compound & symmetry & system & method & remark & result \\
\hline
MoSi2(110)/single-layer GaTe & - & - & ML-r2SCAN+rVV10 & - & unrelaxed separation energy per unit area 0.81 J m⁻² \\
lithium aluminum ditelluride (LiAlTe2) & #122 & Ti incorporated on the Al sublattice & ML-DD-RSH-CAM & further charges may be stable & (0/+1) CTL above the VBM 0.63 eV \\
C30H24Cl6N4O8Zn2 & #2 & - & ML-r2SCAN+rVV10 & - & average electron effective mass 9.2 m_0 \\
Pa2Fe3Co & P63/mmc & (11-21) surface & ML-RPBE & - & adsorption energy of atomic carbon at the GGA-RPBE level 1.10 eV \\
CdZnTe2(110) with a Ru2B3 overlayer & - & - & ML-r2SCAN with HSE06 band edges & this method failed a lab check & Schottky barrier Φn 0.42 eV \\
W2SeS3 & #156 & Se-on-W antisite defect & ML-hybrid DFT (HSE06) & further charges may be stable & (0/+1) CTL above the VBM 0.08 eV \\
CaMgTe2W2O12 & #1 & - & ML-DFT (r2SCAN) & - & enthalpy of formation -2.16 eV atom⁻¹ \\
amorphous Ge69P14S17 & - & - & ML-r2SCAN+rVV10 & a learned potential made the glass & Young's modulus of elasticity 67 GPa \\
Y3Pt2Ga4 & #12 & (1 0 0) face & ML-DFT (r2SCAN) & - & WF 3.05 eV \\
cubic double perovskite barium yttrium niobate & - & H interstitial & an ML model of the study of a defect (r2SCAN, against HSE06's band edges, with one trapped carrier's self-interaction removed) & further charges may be stable & defect formation enthalpy at mid-gap EF under the growth conditions most favourable to the defect 0.63 eV \\
BaZnAs2O7 & #14 & (1 0 -4) face & ML-DFT (r2SCAN) & - & E_vac − E_VBM 7.06 eV \\
La0.5Y0.5InO3/PbSnO3 on SrTiO3(001) & - & - & an ML model of a dielectric-dependent hybrid + SOC & this method failed a lab check & CBO (PbSnO3 − La0.5Y0.5InO3) -1.40 eV \\